Machine-learning estimates, not calculations

zinc-blende GaAs (space group F-43m), 1NN complex of Y occupying one Ga site with a single Se atom replacing As by surrogate HSE06 → binding energy (positive if they attract) (Se_As(+1) + Y_Ga(0) → Se_As–Y_Ga(+1)) 0.21 eV
monoclinic ZrO2, Ge on Zr's site next to P on O's site by ML-predicted HSE06 → binding energy evaluated at the conduction band's bottom 0.11 eV